Task: estimate the ML-r²SCAN+rVV10 with HSE06 band edges result for monoclinic AlNbO4(001) with a hexagonal YGa2(11-20) overlayer (remark: this method failed a lab check).
Answer: Ec − EF at the interface 0.47 eV